Surrogate-model predictions

With surrogate HSE06, we obtain for Re_i migration in monoclinic HfO2 (P21/c) (monoclinic, charge state +3) a migration barrier of 3.19 eV.

Calculations on Sn migration by the interstitial mechanism in Sc2O3 (Ia-3) (bixbyite, charge +4) with ML-predicted HSE06 yield a migration barrier of 2.21 eV.

Calculations on Ru migration by the vacancy mechanism in TiC (Fm-3m) (rock-salt, on C's site, paired with a vacancy of C) with estimated r²SCAN yield a migration barrier of 4.82 eV.

Calculations on Mn migration by the interstitial mechanism in TiO2 (P42/mnm) (rutile, charge +3) with estimated r²SCAN yield a migration barrier of 1.08 eV.

With ML-estimated r²SCAN, we obtain for Cr_i migration in cubic CaF2 (Fm-3m) (fluorite-type, charge state +1) a migration barrier of 1.9 eV.

With ML-estimated r²SCAN, we obtain for Si-vacancy-assisted migration of Si-site B in cubic Si (Fd-3m) (diamond-cubic, charge state -2) a migration barrier of 2.25 eV.

With estimated r²SCAN, we obtain for Ta_i migration in hexagonal WS2 (P63/mmc) (bulk 2H, charge state +1) a migration barrier of 1.54 eV.

Calculations on Re_i migration in rhombohedral LiTaO3 (R3c) (rhombohedral, charge state +3) with surrogate r²SCAN yield a migration barrier of 2.32 eV.